Estimates, from a fitted model

Columns: ML-estimated bulk modulus [gigapascals]; ML-estimated Young's modulus [GPa]; ML-estimated volume per atom [Å³]; ML-estimated enthalpy of formation from the elements [eV/atom]; ML-estimated Debye θ [K]
Sr2Ir0.85Se0.15O4 139 124 14.06 -2.29 352
AgDyAs2 85 105 20.2 -0.81 257
HgN2 25.9 33.6 20.1 0.28 149
F2 4.01 8.9 15.15 -0.22 157
NiMgO2 170 268 9.21 -2.17 735
TiCuP 140 204 13.44 -0.83 456
CaNaO2 77 118 13.20 -2.30 535
As0.2Sb0.8H4F 10.4 15.3 13.54 -0.44 201
FePbO2I 45.0 50 20.8 -1.22 181
Er3InC 93 165 22.4 -0.68 315
Tc2Sc 200 129 16.89 -0.28 313
KHo(SO4)2 47.5 62 13.37 -2.37 356
Mn4Sr3Ge2Sb3P4 50 74 23.6 -0.67 269
Ti2Y [#191] 72 84 22.0 -0.04 313
Li0.65Si0.35 36.4 73 15.78 -0.24 556
Cu4EuB3O10 104 116 10.65 -1.99 429
Ba2YCu3.2Cd0.8O8 110 149 13.33 -2.02 381
Sc3LaO6 [#148] 171 217 12.68 -3.91 576
Sm3S 58 75 27.4 -1.10 213
GaV4S7.3O0.7 116 116 16.74 -1.17 402
CaIF [#129] 24.2 36.1 24.8 -3.03 207
FeSrGe3 71 103 19.47 -0.37 286
Eu14GeBi11 39.8 51 34.4 -1.05 155
Nb0.85Co0.2Ni0.8Sb 137 164 17.74 -0.38 312